Estimates, from a fitted model

Table. ML-estimated elastic constant C44 [GPa].
Y₀.₁₇La₀.₈₃ | 16.0
GeO₄Si | 47.3
Al₁₂Yb | 42.3
Br₆Rb₂Se | 9.4
LaSi3 | 56